crystal & space group & method & remark & result \\
\hline
SnPt$_2$ & I4/mmm, no. 139 & ML-r2SCAN+rVV10 & - & ΔE$_f$ -0.37 eV/atom \\
W deposited on AlN(000$\bar{1}$) & - & ML-r2SCAN with HSE06 band edges & this method failed a lab check & n-type Schottky barrier 2.45 eV \\